# Properties predicted by machine learning for known or invented materials

We ran ML-r2SCAN+U shifted to the HSE06 gap on Mn12FeNi2O24 [P2_1/c, no. 14] and found that its n at 589 nm is 2.82.